Estimates for ideal, clean interfaces

{"formula": "cubic CoAl(110) on β-Mo2N(100)", "xc": "ML-predicted r2SCAN+rVV10", "work of interfacial separation [J/m^2]": 3.53}
{"formula": "fcc Pt(100) on hexagonal Be(0001)", "xc": "ML-predicted r2SCAN+rVV10", "work of interfacial separation [J/m^2]": 5.25}
{"formula": "orthorhombic Pd2B(110) on cubic V3Sn(111)", "xc": "ML-predicted r2SCAN+rVV10", "work of interfacial separation [J/m^2]": 3.8}
{"formula": "tetragonal K2PdCl4(001) on cubic PbSe(100)", "xc": "ML-predicted r2SCAN+rVV10", "work of interfacial separation [J/m^2]": 0.21}
{"formula": "P63/mmc Cd(10-10) on F-43m CdTe(110)", "xc": "ML-predicted r2SCAN+rVV10", "remark": "this method failed a lab check: work of separation", "work of interfacial separation [J/m^2]": 0.52}
{"formula": "perovskite Ti3AlC(100) on rhombohedral HgIn(10-14)", "xc": "ML-predicted r2SCAN+rVV10", "work of interfacial separation [J/m^2]": 2}
{"formula": "cubic RuAl(100) on cubic NiAl(110)", "xc": "ML-predicted r2SCAN+rVV10", "work of interfacial separation [J/m^2]": 4.47}
{"formula": "hexagonal ZrB2(10-11) on cubic PdCu3(110)", "xc": "ML-predicted r2SCAN+rVV10", "work of interfacial separation [J/m^2]": 3.59}